{"formula": "NaSn(HSbO4)F", "sg": "Pnma", "xc": "ML-r²SCAN+rVV10", "electron effective mass m* [m_0]": 0.72}
{"formula": "MgScNi6Pd10Pt6", "sg": "P3m1", "xc": "ML-r²SCAN+rVV10", "K0 [GPa]": 201}
{"formula": "Sc6Ti4Tl5C5", "sg": "P21/m, No. 11", "xc": "ML-r²SCAN, quasi-harmonic to first order", "r2SCAN-calculated average linear thermal expansivity at T = 300 K [ppm/K]": 9.5}
{"formula": "In3NbS6", "sg": "Cm, No. 8", "case": "In_i defect, in the growth environment that most promotes this defect", "xc": "ML-r²SCAN+rVV10 with HSE06 band edges", "remark": "further charges may be stable", "defect formation enthalpy with the Fermi energy at midgap [eV]": 0.54}
{"formula": "ZrB2/GaSb (100) contact", "xc": "ML-DFT-r2SCAN", "energy per unit interface area [J/m^2]": 1.95}
{"formula": "(2 1 0)-oriented RbBaNbO4 surface", "sg": "Pnma, No. 62", "xc": "ML-DFT-r2SCAN", "VBM depth below vacuum [eV]": 5.91}
{"formula": "HfSe2", "sg": "R3m, No. 160", "case": "Vac_Se defect", "xc": "ML-DD-RSH-CAM", "remark": "further charges may be stable", "charge-state transition level (-1/0) referenced to the VBM [eV]": 1.46}
{"formula": "Zr5Al2WSe4S", "sg": "P-4m2", "case": "(001) surface", "xc": "ML-r²SCAN+rVV10", "specific surface energy [J/m^2]": 0.33}
{"formula": "Li2CdSiO4", "sg": "Pmn21, No. 31", "xc": "ML-DFT-r2SCAN", "static relative permittivity": 7.1}
{"formula": "Zr3TaMn8Cu3Rh", "sg": "Fmm2, No. 42", "xc": "ML-DFT-r2SCAN", "formation energy [eV per atom]": -0.14}
{"formula": "amorphous Sn66Al28Ga6 oxide", "xc": "ML-r²SCAN+rVV10", "remark": "a learned potential made the glass", "formation energy relative to the pure elements [eV per atom]": -2.11}
{"formula": "Cmce Ga(111) on Fm-3m CaSe(100)", "xc": "ML-r²SCAN+rVV10 with HSE06 band edges", "remark": "this method failed a lab check", "n-type Schottky barrier height [eV]": 1.03}